Within ML-r2SCAN+rVV10 with HSE06 band edges, the NbP(001)/tetragonal HfO2(100) interface (remark: this method failed a lab check) is found to have an electron barrier height of 1.85 eV.
Fm-3m LaSb(100) on P4mm BaTiO3(210) was studied in ML-r2SCAN+rVV10 with HSE06 band edges (remark: this method failed a lab check), where its electron barrier height equals 0.19 eV.
P6422 TaSi2(10-10) on P63mc CdS(10-10) was studied in ML-r2SCAN+rVV10 with HSE06 band edges (remark: this method failed a lab check), where its electron barrier height equals 0.25 eV.
Within ML-r2SCAN+rVV10 with HSE06 band edges, I41md NbP(101) on P4/nmm NaMgAs(001) (remark: this method failed a lab check) is found to have an electron barrier height of 0.56 eV.
Within ML-r2SCAN+rVV10 with HSE06 band edges, the Ta4N5(001)/BF3(11-20) [R-3c] interface (remark: this method failed a lab check) is found to have an electron barrier height of 2.64 eV.
P4/mmm FePt(100) on Pnma BeAl2O4(101) was studied in ML-r2SCAN+rVV10 with HSE06 band edges (remark: this method failed a lab check), where its electron barrier height equals 4.09 eV.
Within ML-r2SCAN+rVV10 with HSE06 band edges, the HfB2(0001)/LaOF(101) interface (remark: this method failed a lab check) is found to have an electron barrier height of 2.39 eV.
Within ML-r2SCAN+rVV10 with HSE06 band edges, the NiSi2(110)/hexagonal Si3N4(10-10) interface (remark: this method failed a lab check) is found to have an electron barrier height of 3.69 eV.
the CrB(111)/BaCO3(100) interface was studied in ML-r2SCAN+rVV10 with HSE06 band edges (remark: this method failed a lab check), where its electron barrier height equals 2.95 eV.
Within ML-r2SCAN+rVV10 with HSE06 band edges, I41/amd Sn(110) on Fd-3m CoAl2O4(100) (remark: this method failed a lab check) is found to have an electron barrier height of 2.62 eV.
Within ML-r2SCAN+rVV10 with HSE06 band edges, the Na(110)/SnS(100) interface (remark: this method failed a lab check) is found to have an electron barrier height of 0.01 eV.
Within ML-r2SCAN+rVV10 with HSE06 band edges, the Co2Si(100)/KInTe2(100) interface (remark: this method failed a lab check) is found to have an electron barrier height of 0.28 eV.
the ZrS(001)/ScAlO3(001) interface was studied in ML-r2SCAN+rVV10 with HSE06 band edges (remark: this method failed a lab check), where its electron barrier height equals 2.17 eV.
the Nb5Se4(100)/Ba2ZrO4(001) interface, lattice match 2 was studied in ML-r2SCAN+rVV10 with HSE06 band edges (remark: this method failed a lab check), where its electron barrier height equals 2.59 eV.
the ZrSi2(010)/Th2N2Te(102) interface was studied in ML-r2SCAN+rVV10 with HSE06 band edges (remark: this method failed a lab check), where its electron barrier height equals 0.78 eV.
the NbP(001)/MgO2H2(0001) interface was studied in ML-r2SCAN+rVV10 with HSE06 band edges (remark: this method failed a lab check), where its electron barrier height equals 1.34 eV.
the TiAlN2(001) [rock salt (100)]/Tm2O2S(0001) interface was studied in ML-r2SCAN+rVV10 with HSE06 band edges (remark: this method failed a lab check; 4f levels left out), where its electron barrier height equals 0.51 eV.
Within ML-r2SCAN+rVV10 with HSE06 band edges, the YSe(100)/GeAsSe(001) interface (remark: this method failed a lab check) is found to have an electron barrier height of 0.81 eV.
Within ML-r2SCAN+rVV10 with HSE06 band edges, the SmRh(110)/LiCl(100) interface (remark: this method failed a lab check; 4f levels left out) is found to have an electron barrier height of 2.84 eV.
Within ML-r2SCAN+rVV10 with HSE06 band edges, the PtSb(10-11)/ThCu2P2(0001) interface (remark: this method failed a lab check) is found to have an electron barrier height of 0.02 eV.
the SrMg(110)/Ta2O5(100) interface was studied in ML-r2SCAN+rVV10 with HSE06 band edges (remark: this method failed a lab check), where its electron barrier height equals 0.28 eV.
Within ML-r2SCAN+rVV10 with HSE06 band edges, the Mo2N(101)/Ba2ZnBi2(010) interface (remark: this method failed a lab check) is found to have an electron barrier height of 0.15 eV.
Pmmn Cu3Ge(100) on P63mc MgTe(10-10) was studied in ML-r2SCAN+rVV10 with HSE06 band edges (remark: this method failed a lab check), where its electron barrier height equals 1.75 eV.
the Co2Si(001)/La2O2S(0001) interface was studied in ML-r2SCAN+rVV10 with HSE06 band edges (remark: this method failed a lab check), where its electron barrier height equals 1.48 eV.